According to ML-r²SCAN, hexagonal Zr3HfAlC4Sb [P63mc] has an E_f of -0.84 eV/atom.
At the ML-r²SCAN level, orthorhombic HgBeMg2S4 [I222] shows a r2SCAN-BTE orientationally averaged lattice thermal conductivity at 300 K in the isotopically pure limit of 3.22 W m⁻¹ K⁻¹.
At the ML-HSE06 + SOC level, the interface of In0.5625Al0.0625Ga0.375As with GaSb0.9375As0.0625 on a (001) InP substrate (remark: this method failed a lab check) shows a VBO (In0.5625Al0.0625Ga0.375As relative to GaAs0.0625Sb0.9375) of -0.81 eV.
At the ML model of the study of adsorption in HSE06 (starting from r2SCAN's structures) level, the (001) surface of Rh2InTe [P21/m] shows a nitrogen adsorption energy calculated with the HSE06 hybrid functional of 1.28 eV.
According to ML-r²SCAN, monoclinic LaKP2S6 [P21/c] has an electron band mass of 10.4 m0.
At the ML-r²SCAN level, trigonal Al6NdLa5Se18(10-14) surface [P321] (remark: 4f levels left out) shows an ionization energy of 5.69 eV.
At the ML-r2SCAN+rVV10 level, MnIn2Se2Te2 [R3m] shows an estimated band gap E_g of 0.09 eV.
According to ML-HSE06 + SOC, the interface of InAs with GaSb0.5625P0.4375 on a (001) In0.625Al0.375As substrate (remark: this method failed a lab check) has a VBO (InAs relative to GaP0.4375Sb0.5625) of -0.24 eV.
At the ML-r²SCAN level, Ba and Sr on each other's sites in BaSrNbSbO7 [Cc] (charge: 0) shows an energy cost of swapping two nearby atoms of 0.06 eV.
According to ML-r2SCAN+rVV10, Ga(010) on top of MgSiN2(100) (β-NaFeO2 structure) (remark: this method failed a lab check) has an interface separation energy of 1.82 J/m².
At the ML model of a dielectric-dependent hybrid + SOC level, Ba0.5Sr0.5Hf0.25Sn0.75O3/CaSnO3 on SrTiO3(001) (remark: this method failed a lab check) shows a VBO (Ba0.5Sr0.5Hf0.25Sn0.75O3 relative to CaSnO3) of 0.14 eV.
At the ML-r²SCAN level, Ca3Mg4Zn4 [Immm] shows an E_f of -0.16 eV/atom.